# A fitted model's guesses for possibly hypothetical materials (not first-principles results)

* KCaCeBr6 (P-1), interstitial Ce (Ce_i) diffusion, ion charge: 1, path: the easiest: ML-r2SCAN+U+rVV10 on a learned potential's paths diffusion energy barrier 1.56 eV
* Li6Al5Ga2Mo3O18 (Pc), Ga vacancy diffusion, ion charge: 2, path: the easiest: ML-HSE06 on a learned potential's paths diffusion energy barrier 1.74 eV
* La3Th4InO14 (P21/c), La vacancy diffusion, ion charge: 3, path: the easiest: ML-r2SCAN on a learned potential's paths diffusion energy barrier 2.50 eV
* EuNi2As2 (Pmmn), Ni migration by the interstitial mechanism, path: the easiest: ML-r2SCAN on a learned potential's paths diffusion energy barrier 0.49 eV
* Ca2As2O7 (C2/c), As vacancy diffusion, ion charge: 2, path: the easiest: ML-HSE06 on a learned potential's paths diffusion energy barrier 1.43 eV
* ordered Ga0.875Al0.125Sb (F-43m), interstitial Al (Al_i) diffusion, ion charge: 3, path: the easiest: ML-r2SCAN on a learned potential's paths diffusion energy barrier 0.77 eV
* In2P2Se4O7 (Ia-3), Se vacancy diffusion, ion charge: -2, path: the easiest: ML-r2SCAN on a learned potential's paths diffusion energy barrier 0.91 eV
* SrMoS4 (I41/a), Sr vacancy diffusion, ion charge: 2, path: the easiest: ML-HSE06 on a learned potential's paths diffusion energy barrier 1.27 eV
* beta-Ta3Ge, Ta vacancy diffusion, path: the easiest: ML-r2SCAN on a learned potential's paths diffusion energy barrier 2.24 eV
* CaMn2As2 (P-3m1), Ca vacancy diffusion, ion charge: 1, path: the easiest: ML-r2SCAN on a learned potential's paths diffusion energy barrier 1.35 eV
* Ca2Gd2O5 (P-3), interstitial O (O_i) diffusion, ion charge: 2, path: the easiest: ML-r2SCAN on a learned potential's paths diffusion energy barrier 0.94 eV
* MgAs2F12 (P-1), F vacancy diffusion, ion charge: -1, path: the easiest: ML-HSE06 on a learned potential's paths diffusion energy barrier 0.50 eV
* Er2GeS (R-3m), S vacancy diffusion, path: the easiest: ML-r2SCAN on a learned potential's paths diffusion energy barrier 2.95 eV
* SrRu2O6 (P-31m), Sr migration by the vacancy mechanism, charge: 2, path: the easiest: ML-r2SCAN on a learned potential's paths diffusion energy barrier 2.24 eV
* CaAuIn (P-62m), interstitial In (In_i) diffusion, path: the easiest: ML-r2SCAN on a learned potential's paths diffusion energy barrier 0.29 eV
* Ga8SbAs7 (F-43m), Ga migration by the vacancy mechanism, charge: 3, path: the easiest: ML-r2SCAN on a learned potential's paths diffusion energy barrier 2.00 eV
* BaCdO2 (Pnma), Cd migration by the vacancy mechanism, charge: 2, path: the easiest: ML-r2SCAN on a learned potential's paths diffusion energy barrier 1.43 eV
* Sr2TiO4 (P21/c), Sr vacancy diffusion, ion charge: 2, path: the easiest: ML-HSE06 on a learned potential's paths diffusion energy barrier 1.60 eV
* La2O3 (P-3m1), La migration by the vacancy mechanism, charge: 3, path: the easiest: ML-r2SCAN on a learned potential's paths diffusion energy barrier 2.17 eV
* Cs2Ru(CO)Cl5·2H2O (P21/c), Cs vacancy diffusion, ion charge: 1, path: the easiest: ML-r2SCAN on a learned potential's paths diffusion energy barrier 0.46 eV
* Sb2SiSe7 (P1), interstitial Se (Se_i) diffusion, path: the easiest: ML-r2SCAN+rVV10 on a learned potential's paths diffusion energy barrier 0.49 eV
* marcasite-type PtBi2, interstitial Bi (Bi_i) diffusion, path: the easiest: ML-r2SCAN on a learned potential's paths diffusion energy barrier 0.34 eV
* ZnO (P63mc), Zn vacancy diffusion, ion charge: 2, path: the easiest: ML-r2SCAN on a learned potential's paths diffusion energy barrier 0.95 eV
* Zn3BeS4 (I-42m), Be migration by the interstitial mechanism, charge: 2, path: the easiest: ML-HSE06 on a learned potential's paths diffusion energy barrier 1.03 eV
* BaHg2O2 (I41/amd), Hg vacancy diffusion, ion charge: 1, path: the easiest: ML-HSE06 on a learned potential's paths diffusion energy barrier 0.57 eV
* ZnMo7 (Im-3m), Mo vacancy diffusion, path: the easiest: ML-r2SCAN on a learned potential's paths diffusion energy barrier 1.52 eV
* TiV2O6 (P21), vanadium vacancy diffusion, ion charge: 2, path: the easiest: ML-r2SCAN+U on a learned potential's paths diffusion energy barrier 1.97 eV
* AlBiP4O12 (Pm-3m), O vacancy diffusion, ion charge: -2, path: the easiest: ML-HSE06 on a learned potential's paths diffusion energy barrier 0.74 eV
* SrLaCoO4 (P21/c), interstitial Sr (Sr_i) diffusion, ion charge: 1, path: the easiest: ML-HSE06 on a learned potential's paths diffusion energy barrier 0.71 eV
* ScNi4Mg (P1), Ni vacancy diffusion, path: the easiest: ML-r2SCAN on a learned potential's paths diffusion energy barrier 0.97 eV
* ordered Ba0.25Ca0.75TiO3 (I4mm), O vacancy diffusion, ion charge: -2, path: the easiest: ML-HSE06 on a learned potential's paths diffusion energy barrier 0.49 eV
* LiZn4P11 (F-43m), P migration by the vacancy mechanism, path: the easiest: ML-r2SCAN on a learned potential's paths diffusion energy barrier 0.91 eV